Rough figures, taken from calculations and perturbed at random.

Property: binding energy E<sub>b</sub> (E<sub>F</sub> at the VBM, isolated defects minus complex); system: a pair made of an Al substitutional on Ga and a Zn substitutional on Ga in alpha-GaN; approximate HSE06 value: 0.00 eV.
The predicted binding energy E<sub>b</sub> (E<sub>F</sub> at midgap, isolated defects minus complex) for a pair made of an Al substitutional on Zr and the O vacancy in monoclinic ZrO<sub>2</sub>, using approximate HSE06, is 1.24 eV.
Evaluating the binding energy E<sub>b</sub> (V<sub>S</sub><sup>-1</sup> + V<sub>S</sub><sup>0</sup> ⇌ (V<sub>S</sub>-V<sub>S</sub>)<sup>-1</sup>, isolated defects minus complex) for a sulfur divacancy in 2H-WS<sub>2</sub> with approximate r²SCAN gives 0.03 eV.
System: an aluminum–oxygen divacancy in theta-Al<sub>2</sub>O<sub>3</sub>; functional: approximate PBE0; binding energy E<sub>b</sub> (V<sub>Al</sub><sup>-2</sup> + V<sub>O</sub><sup>+2</sup> ⇌ (V<sub>Al</sub>-V<sub>O</sub>)<sup>0</sup>, isolated defects minus complex): 3.9 eV.
Based on approximate r²SCAN, the binding energy E<sub>b</sub> (N<sub>P</sub><sup>0</sup> + Si<sub>Ga</sub><sup>+1</sup> ⇌ (N<sub>P</sub>-Si<sub>Ga</sub>)<sup>+1</sup>, isolated defects minus complex) for N on P's site next to Si on Ga's site in zinc-blende GaP (F-43m) is estimated at about 0.1 eV.
Approximate HSE06 binding energy E<sub>b</sub> (E<sub>F</sub> at the CBM, isolated defects minus complex) for a pair made of the Si vacancy and O at an interstitial site in 4H-SiC (P6<sub>3</sub>mc) (remark: v_Si–O_i(-2) can rearrange into a lower defect; v_Si–O_i can rearrange into a lower defect; v_Si(-4) may not be converged; v_Si can rearrange into a lower defect): about 0.86 eV.
For the binding energy E<sub>b</sub> (E<sub>F</sub> at the CBM, isolated defects minus complex) of a pair made of a B substitutional on Si and a S substitutional on C in 4H-SiC (P6<sub>3</sub>mc), approximate HSE06 yields 1.28 eV.
The approximate HSE06 prediction for the binding energy E<sub>b</sub> (E<sub>F</sub> at the VBM, isolated defects minus complex) of an oxygen divacancy in quartz (SiO<sub>2</sub>) (P3<sub>2</sub>21) (remark: v_O–v_O(+4) may not be converged) is 0.19 eV.
The approximate HSE06 data give the binding energy E<sub>b</sub> (C<sub>O</sub><sup>+2</sup> + Zr<sub>Si</sub><sup>0</sup> ⇌ (C<sub>O</sub>-Zr<sub>Si</sub>)<sup>+2</sup>, isolated defects minus complex) for a pair made of a C substitutional on O and a Zr substitutional on Si in alpha-quartz SiO<sub>2</sub> (P3<sub>2</sub>21) (remark: C_O–Zr_Si(+2) may not be converged) as about 1.50 eV.
